A fitted model's guesses (not first-principles results).

Ba4Ca3 [I4/mmm, No. 139]
functional: ML-r2SCAN meta-GGA
predicted band gap: 0.00 eV

ordered In0.75Al0.25Sb [P-43m, No. 215], Mg_In defect
functional: ML-HSE06 hybrid DFT
remark: further charges may be stable
transition level above valence band (0/-1): 0.03 eV

Pu2Mn6V5Sb3O24 [P1, No. 1]
functional: ML-r²SCAN+U
hole mass: 13.8 m_e

Al (111)/monolayer TiS3 contact
functional: ML-r²SCAN+rVV10 with HSE06 band edges
remark: this method failed a lab check
electron barrier: 0.16 eV

Sr2Si3GeB4O16(10-1) [C2, No. 5]
functional: ML-r2SCAN meta-GGA
surface energy: 1.03 J/m²

Ba2Pd6InGa [R-3, No. 148]
functional: ML-r2SCAN meta-GGA
formation energy: -0.60 eV per atom

AlxGa1−xSb (x = 0.875)/CdS, pseudomorphic on InAs(001)
functional: ML-HSE06+SOC
remark: this method failed a lab check
hole barrier from the first layer into the second: 1.58 eV

Cs2NaAlAs2 [Ibam, No. 72]
functional: ML-PBE0
predicted band gap: 2.45 eV